The following values are all machine-learning estimates of the named functional's results, rather than calculations or measurements. Some random noise has been added.

Using ML-predicted HSE06, we find that the trapping energy (energy released when the neutral cluster binds one more neutral interstitial) for a vacancy whose nearest neighbours include four In in Ge with Cr at an interstitial site attached is 1.6 eV.
ML-predicted HSE06 puts the binding energy for the Se-on-O substitution as a nearest neighbour of a vacancy left by a missing Al atom in α-Al2O3 (remark: all defects neutral) at about 4.7 eV.
Going by ML-predicted r2SCAN+rVV10, the relaxed work of separation (cost per unit area of detaching the film, with the impurity on the more favourable face) for Pt(111) on monoclinic tungsten trioxide-type WO3(010) with Cl at 5.4 atoms per nm² where the two meet (remark: this method failed a lab check: a work of adhesion's change between two substrates) should be 0.3 J/m2.
ML-predicted r2SCAN interface segregation energy for interstitial N sitting between the NiGe (MnP type) film and the Si(111) surface (remark: an idealized interface): about -1.9 eV.
Turning to Cu(001) on zircon-type HfSiO4(101) with N at an areal density of 9.4 nm^-2 trapped beneath the film (remark: this method failed a lab check: a work of adhesion's change between two substrates), the ML-predicted r2SCAN+rVV10 interfacial work of separation amounts to 0.1 J/m2.
In the case of an added Ni atom on top of the layer next to the Si_Se substitutional defect in monolayer WSe2, the binding energy (separated minus paired, all defects neutral) from ML-predicted HSE06 is 2.6 eV.
For a layer of Ag(111) on a substrate of Ni2Si(210) (Co2Si structure) with 13.7 atoms/nm² of H sandwiched between them (remark: this method has passed no lab check, and failed one on pairs that react), the work of adhesion (energy per area to part the interface into relaxed surfaces, leaving the impurity where the energy is lower) expected from ML-predicted r2SCAN+rVV10 is 1.20 J/m².
The dopant segregation energy for the Pt interstitial where HfGe2 meets Si(110) (remark: an idealized interface), according to ML-predicted r2SCAN, is -2.5 eV.
We report the ML-predicted HSE06 incremental interstitial binding energy for an interstitial N atom added to a vacancy decorated with two Ga on adjacent substitutional sites in Ge (Fd-3m) (remark: all defects neutral) as 4.0 eV.
At the ML-predicted HSE06 level, the defect binding energy (pair and separate parts all uncharged, positive means bound) for a defect pair in SiGe, ordered as zinc blende (the real alloy is random) with the O interstitial next to a single Mn interstitial is 0.6 eV.
The ML-predicted r2SCAN+rVV10 functional places the relaxed work of separation (impurity left on the energetically preferred surface) for Bi(0001) bonded to NiSi(111) (MnP structure) with Mg at a dose of 8.8e14 cm^-2 in between (remark: this method has passed no lab check, and failed one on pairs that react) at about 1.2 J/m2.
In the ML-predicted HSE06 description of the V_As defect and a single Bi atom replacing Ga on neighbouring sites in In0.5Ga0.5As, with In and Ga in alternate (001) planes (the real alloy is mostly random), the pairing energy (isolated neutral defects minus neutral pair, positive if bound) is 2.1 eV.
